1. V2NbSe4S2 (space group P3m1): ML-HSE06 hybrid DFT estimated Eg 0.00 eV
2. CdBe4Te4 (space group R3m): ML-HSE06 hybrid DFT estimated Eg 1.39 eV
3. ScIn5S4 (space group P-3): ML-HSE06 hybrid DFT estimated Eg 0.00 eV
4. NaIn2S3H (space group R-3m): ML-HSE06 hybrid DFT estimated Eg 2.61 eV